melt-quenched amorphous arsenic-sulfur (46 at.% As and 54 at.% S)
functional: ML-r²SCAN+rVV10
remark: a learned potential made the glass
formation energy: -0.05 eV/atom

melt-quenched amorphous In23.9Sn11.9Zr1.5O62.7
functional: ML-r²SCAN+rVV10
remark: a learned potential made the glass
formation energy: -1.85 eV/atom

amorphous Sb54Zn24Ge13Ga9 oxide
functional: ML-r²SCAN+rVV10
remark: a learned potential made the glass
formation energy: -1.60 eV/atom

melt-quenched amorphous Ba33.5Nb9.4O57.1
functional: ML-r²SCAN+rVV10
remark: a learned potential made the glass
formation energy: -3.02 eV/atom

melt-quenched amorphous Nb14.3Hf13La4.4O68.3
functional: ML-r²SCAN+rVV10
remark: a learned potential made the glass
formation energy: -3.34 eV/atom

melt-quenched amorphous indium-hafnium-tellurium (36 at.% In, 22 at.% Hf and 42 at.% Te)
functional: ML-r²SCAN+rVV10
remark: a learned potential made the glass
formation energy: -0.40 eV/atom

melt-quenched amorphous Lu27.4Ga11.3Ba1.6O59.7
functional: ML-r²SCAN+rVV10
remark: a learned potential made the glass
formation energy: -3.22 eV/atom

amorphous tungsten-tantalum-molybdenum (81 at.% W, 12 at.% Ta and 7 at.% Mo)
functional: ML-r²SCAN
remark: a learned potential made the glass
formation energy: 0.36 eV/atom

melt-quenched amorphous Pb23.1Ta15.4O61.5
functional: ML-r²SCAN+rVV10
remark: a learned potential made the glass
formation energy: -2.24 eV/atom

amorphous Sn5Te86Se9
functional: ML-r²SCAN+rVV10
remark: a learned potential made the glass
formation energy: 0.09 eV/atom

melt-quenched amorphous Zr2N3 (mass density 2.301 g cm⁻³)
functional: ML-r²SCAN+rVV10
remark: a learned potential made the glass
formation energy: -1.82 eV/atom

melt-quenched amorphous germanium-antimony-selenium (17 at.% Ge, 10 at.% Sb and 73 at.% Se)
functional: ML-r²SCAN+rVV10
remark: a learned potential made the glass
formation energy: -0.13 eV/atom